Neural-network predictions (not calculations)

ML-r2SCAN+rVV10 shifted to the HSE06 gap run on Tm3AlN10O31 in P-1 finished: long-wavelength index of refraction = 1.7
ML-r2SCAN+rVV10 shifted to the HSE06 gap run on Li20H8F10O4 in #2 finished: long-wavelength index of refraction = 1.48
ML-r2SCAN+rVV10 shifted to the HSE06 gap run on Rb2AgPaS4 in P2/m finished: long-wavelength index of refraction = 2.4
ML-r2SCAN+rVV10 shifted to the HSE06 gap run on Ca4GeAs4 in #137 finished: long-wavelength index of refraction = 3.1
ML-r2SCAN+U+rVV10 shifted to the HSE06 gap run on Ti22H34CoN2O20Zn in P-1 finished: long-wavelength index of refraction = 2.4
ML-r2SCAN shifted to the HSE06 gap run on CaSnIrO6 in #163 finished: long-wavelength index of refraction = 2.5
ML-r2SCAN+rVV10 shifted to the HSE06 gap run on Na2PaTe3 in #12 finished: long-wavelength index of refraction = 2.4
ML-r2SCAN+rVV10 shifted to the HSE06 gap run on C10H10F2I4Bi2O2U in #12 finished: long-wavelength index of refraction = 2.0
ML-r2SCAN shifted to the HSE06 gap run on SrYLiS3 in Cmcm finished: long-wavelength index of refraction = 2.2
ML-r2SCAN shifted to the HSE06 gap run on Rb4U3O8(PO4)2 in #11 finished: long-wavelength index of refraction = 1.7
ML-r2SCAN+rVV10 shifted to the HSE06 gap run on CaSn5Te6 in #148 finished: long-wavelength index of refraction = 5.1
ML-r2SCAN shifted to the HSE06 gap run on ordered K0.75Li0.25AgF2 in #12 finished: long-wavelength index of refraction = 1.6
ML-r2SCAN+U+rVV10 shifted to the HSE06 gap run on SnF4 in P42/mnm finished: long-wavelength index of refraction = 1.51
ML-r2SCAN shifted to the HSE06 gap run on Th2HfO6 in #13 finished: long-wavelength index of refraction = 2.0
ML-r2SCAN+rVV10 shifted to the HSE06 gap run on ordered Rb0.5Li0.5GaCl4 in #9 finished: long-wavelength index of refraction = 1.7
ML-r2SCAN shifted to the HSE06 gap run on KMo3Si2O9 in #40 finished: long-wavelength index of refraction = 2.0
ML-r2SCAN+rVV10 shifted to the HSE06 gap run on PbSiSe3 in #162 finished: long-wavelength index of refraction = 3.0
ML-r2SCAN shifted to the HSE06 gap run on Cs4K2CaSi2O8 in P42/mnm finished: long-wavelength index of refraction = 1.7
ML-r2SCAN+U shifted to the HSE06 gap run on Ba2Sr3Mo3Se2F17 in #12 finished: long-wavelength index of refraction = 1.8
ML-r2SCAN+rVV10 shifted to the HSE06 gap run on SbAsSe3 in #11 finished: long-wavelength index of refraction = 4.4
ML-r2SCAN+rVV10 shifted to the HSE06 gap run on Cs2AlOHF5 in #14 finished: long-wavelength index of refraction = 1.45
ML-r2SCAN shifted to the HSE06 gap run on BaLa2HfO6 in #146 finished: long-wavelength index of refraction = 2.0
ML-r2SCAN shifted to the HSE06 gap run on Li5Nb6O18 in #1 finished: long-wavelength index of refraction = 2.2
ML-r2SCAN shifted to the HSE06 gap run on NaNbI6 in #148 finished: long-wavelength index of refraction = 2.9